Estimates for ideal, clean interfaces

Compound, Method, Remark, W_sep [J m-2]
C2/m NbTe2(20-1) on C2 Ni5Ge3(110), surrogate r2SCAN+rVV10, -, 1.33
Rh(001) on a N-terminated Ti₃AlN(001) substrate, surrogate r2SCAN+rVV10, "this method has passed no lab check, and failed one on pairs that react", 4.73
Pt₃Sn(111) on a Ru-terminated RuSi(111) substrate, surrogate r2SCAN+rVV10, "this method has passed no lab check, and failed one on pairs that react", 3.1
TaGe₂(0001)/GeS(100) interface, surrogate r2SCAN+rVV10, this method failed a lab check: work of separation, 1.26
P63/mmc Cr2AlC(0001) on I41/amd GdVO4(100), surrogate r2SCAN+rVV10, this method failed a lab check: work of separation, 1.78
V₂GaC(0001)/Ca₂SnO₄(010) interface, surrogate r2SCAN+rVV10, this method failed a lab check: work of separation, 4.16
SrRuO₃(010)/PdTe(101̄0) interface, surrogate r2SCAN+rVV10, -, 0.98
I-42d AgGaSe2(103) on F-43m ZnTe(110), surrogate r2SCAN+rVV10, -, 0.38